Q: What does ML-r2SCAN shifted to the HSE06 gap with spin–orbit coupling give for Na6V6BiAs3O24 (space group P-1)?
A: The direct absorption at 589 nm is 0.0 per μm.

Q: What does ML-r2SCAN+rVV10 shifted to the HSE06 gap give for RaLa2Se4 (space group Cmcm)?
A: The direct absorption at 589 nm is 0.0 per μm.

Q: What does ML-r2SCAN+rVV10 shifted to the HSE06 gap give for MnTi3O8 (space group P-4m2)?
A: The direct absorption at 589 nm is 0.0 per μm.

Task: estimate the ML-r2SCAN shifted to the HSE06 gap result for ZnMgSi2P4 (space group I-4).
Answer: direct absorption at 589 nm 0.0 per μm

Q: What does ML-r2SCAN shifted to the HSE06 gap give for lindgrenite (Cu3Mo2O8(OH)2)?
A: The direct absorption at 589 nm is 0.0 per μm.

Q: What does ML-r2SCAN shifted to the HSE06 gap give for Ga2Te3 (space group P61)?
A: The direct absorption at 589 nm is 6.1 per μm.

Q: What does ML-r2SCAN+rVV10 shifted to the HSE06 gap give for monoclinic (C6H8N4)Br2 (space group C2/m, monoclinic)?
A: The direct absorption at 589 nm is 0.0 per μm.

Task: estimate the ML-r2SCAN shifted to the HSE06 gap result for monoclinic TlBiGe2S6 (space group P21, monoclinic).
Answer: direct absorption at 589 nm 0.0 per μm

Q: What does ML-r2SCAN shifted to the HSE06 gap give for CaCuMgF6 (space group P42nm)?
A: The direct absorption at 589 nm is 0.0 per μm.

Task: estimate the ML-r2SCAN shifted to the HSE06 gap result for Pu2Te4NO11F (space group P21).
Answer: direct absorption at 589 nm 0.0 per μm

Task: estimate the ML-r2SCAN shifted to the HSE06 gap result for triclinic RbGa3(PoO3)2F6 (space group P-1, triclinic).
Answer: direct absorption at 589 nm 0.0 per μm

Task: estimate the ML-r2SCAN+U shifted to the HSE06 gap result for monoclinic ZrGaFe2AgF14 (space group Cc, monoclinic).
Answer: direct absorption at 589 nm 0.0 per μm

Task: estimate the ML-r2SCAN shifted to the HSE06 gap result for triclinic Cs2TeO2F4 (space group P1, triclinic).
Answer: direct absorption at 589 nm 0.0 per μm

Task: estimate the ML-r2SCAN shifted to the HSE06 gap with spin–orbit coupling result for tetragonal Rb2US4 (space group I4/mmm, tetragonal).
Answer: direct absorption at 589 nm 18.6 per μm

Task: estimate the ML-r2SCAN+rVV10 shifted to the HSE06 gap result for monoclinic C10H28BrN5O11W (space group C2, monoclinic).
Answer: direct absorption at 589 nm 0.0 per μm

Q: What does ML-r2SCAN shifted to the HSE06 gap give for As2MoO8 (space group P-1)?
A: The direct absorption at 589 nm is 0.0 per μm.

Q: What does ML-r2SCAN+U shifted to the HSE06 gap give for monoclinic LiTiVS3O12 (space group Cc, monoclinic)?
A: The direct absorption at 589 nm is 0.0 per μm.

Task: estimate the ML-r2SCAN+rVV10 shifted to the HSE06 gap result for monoclinic RbMnNpS3 (space group P21/m, monoclinic).
Answer: direct absorption at 589 nm 2.5 per μm

Q: What does ML-r2SCAN+rVV10 shifted to the HSE06 gap give for triclinic C11H11BCl2O3S (space group P-1, triclinic)?
A: The direct absorption at 589 nm is 0.0 per μm.

Task: estimate the ML-r2SCAN+U+rVV10 shifted to the HSE06 gap result for Cs3NiCl5 (space group C2/m).
Answer: direct absorption at 589 nm 0.0 per μm

Task: estimate the ML-r2SCAN+U shifted to the HSE06 gap result for Ba2MnPuO6 (space group Fmmm).
Answer: direct absorption at 589 nm 0.0 per μm

Q: What does ML-r2SCAN+rVV10 shifted to the HSE06 gap give for Hg2MnO3 (space group Pnma)?
A: The direct absorption at 589 nm is 7.5 per μm.

Q: What does ML-r2SCAN+rVV10 shifted to the HSE06 gap give for triclinic C11H11TlF2O3S (space group P-1, triclinic)?
A: The direct absorption at 589 nm is 0.0 per μm.

Q: What does ML-r2SCAN+U shifted to the HSE06 gap give for orthorhombic Na6Fe2(NO3)4(SO4) (space group Fddd, orthorhombic)?
A: The direct absorption at 589 nm is 0.0 per μm.